Machine-learning estimates, not calculations

Within ML-predicted HSE06, interstitial Cu next to interstitial Li in alpha-quartz SiO2 (remark: shallow levels aren't counted) is found to have a +3/+2 ionization level above the VBM of 0.89 eV.
The Re_Al-H_i complex in θ-Al2O3 was studied in ML-HSE06 (remark: shallow levels aren't counted), where its transition level above valence band (+1/0) equals 3.61 eV.
Within ML-HSE06 hybrid DFT, a defect pair of a vanadium interstitial defect and a C interstitial defect in hexagonal lanthana [P-3m1, no. 164] (remark: shallow levels aren't counted) is found to have an E(+3/+6) - E_VBM of 2.39 eV.
Within ML-HSE06, Sr on Ge's site next to interstitial Cl in diamond-cubic Ge [Fd-3m] (remark: shallow levels aren't counted) is found to have a 0/-1 charge-state transition energy above the VBM of 0.37 eV.
Within surrogate HSE06, the O_C-Cu_i complex in diamond (remark: shallow levels aren't counted) is found to have a transition level above valence band (+1/0) of 2.06 eV.
Zn on Ga's site next to interstitial O in β-Ga2O3 [C2/m] was studied in ML-estimated HSE06 (remark: shallow levels aren't counted), where its ε(+2/+1) referenced to the valence band edge equals 0.46 eV.
A nearest-neighbor pair of a Ga_Si substitution and silver substituting for silicon in Si-I was studied in ML-estimated HSE06 (remark: shallow levels aren't counted), where its ε(0/-1) − E_V equals 0.66 eV.
Within ML-predicted HSE06, a V_Hf vacancy next to a V_Hf vacancy in monoclinic HfO2 (remark: shallow levels aren't counted) is found to have a (-3/-4) level measured from the valence band maximum of 2.26 eV.
Within ML-predicted HSE06, a complex of Mn at a Ce site and a C atom at an interstitial site in ceria (CeO2) (remark: shallow levels aren't counted) is found to have a transition level above valence band (0/-1) of 2.79 eV.
An empty O lattice site directly beside Mn at an interstitial site in α-quartz GeO2 [P3121] was studied in estimated HSE06 (remark: shallow levels aren't counted), where its thermodynamic charge transition level (+4/+2) from the valence band equals 1.2 eV.
The nearest-neighbour pair of the O-on-In substitution and substitutional Zr on the In site in bixbyite In2O3 was studied in ML-estimated HSE06 (remark: shallow levels aren't counted), where its +1/0 level relative to the VBM equals 1.88 eV.
Fe on Zn's site next to interstitial vanadium (V, which isn't a vacancy) in wurtzite ZnO [P63mc] was studied in surrogate DFT-HSE06 (remark: shallow levels aren't counted), where its transition level above valence band (+3/+2) equals 1.05 eV.
Within estimated HSE06, a defect pair of the vanadium interstitial and an Al dopant on a Mo site in molybdenite (MoS2) [P6_3/mmc] (remark: shallow levels aren't counted) is found to have a transition level above valence band (0/-1) of 0.62 eV.
A niobium atom occupying a zirconium site beside chlorine substituting for oxygen in monoclinic ZrO2 was studied in estimated HSE06 (remark: shallow levels aren't counted), where its transition level above valence band (0/-1) equals 4.93 eV.
Within ML-predicted HSE06, Sr occupying one Cu site adjacent to one Hf atom in place of a host Cu atom in cuprite Cu2O (remark: shallow levels aren't counted) is found to have a +2/+1 ionization level above the VBM of 1.15 eV.
A nearest-neighbor pair of tungsten on the gallium site and germanium at a gallium site in wurtzite GaN [P63mc] was studied in surrogate HSE06 (remark: shallow levels aren't counted), where its transition level above valence band (+2/+1) equals 2.49 eV.
A K_Si substitution next to interstitial hydrogen in zinc-blende SiGe (an ordered alloy) was studied in ML-HSE06 (remark: shallow levels aren't counted), where its 0/-1 level, VBM-referenced equals 0.64 eV.
Lu on Zn's site next to P on Zn's site in zinc-blende ZnTe was studied in ML-estimated HSE06 (remark: shallow levels aren't counted), where its +2/0 thermodynamic level (from VBM) equals 0.9 eV.
A complex of arsenic at a nitrogen site and a molybdenum atom occupying an aluminum site in wurtzite AlN [P63mc] was studied in estimated HSE06 (remark: shallow levels aren't counted), where its transition level above valence band (+2/+1) equals 1.98 eV.
Within ML-estimated HSE06, Pd on Si's site next to interstitial O in 4H-SiC [P63mc] (remark: shallow levels aren't counted) is found to have a location of ε(-1/-2) above the valence band edge of 2.38 eV.
Within ML-predicted HSE06, a single Zn atom replacing Si as a nearest neighbour of the B_Si substitutional defect in β-Si3N4 (remark: shallow levels aren't counted) is found to have a transition level above valence band (-2/-3) of 2.5 eV.
The As_Ca-Zn_Ca pair in fluorite CaF2 was studied in ML-estimated HSE06 (remark: shallow levels aren't counted), where its transition level above valence band (+4/+3) equals 0.11 eV.
Ti substituting for W with O substituting for Se as its nearest neighbour in bulk 2H-WSe2 was studied in ML-predicted HSE06 (remark: shallow levels aren't counted), where its -1/-2 charge-state transition energy above the VBM equals 0.73 eV.
The nearest-neighbour configuration of As at a site normally held by In and a vacancy on the Zn sublattice in InGaZnO4 [P2/m] (an ordered alloy) was studied in surrogate HSE06 (remark: shallow levels aren't counted), where its transition level above valence band (+2/+1) equals 0.54 eV.
Within ML-estimated HSE06, the Cr interstitial as a nearest neighbour of F substituting for O in Hf0.5Zr0.5O2 in hafnia's polar orthorhombic form, with Hf and Zr in alternate (001) planes (remark: shallow levels aren't counted) is found to have a transition level above valence band (0/-1) of 4.9 eV.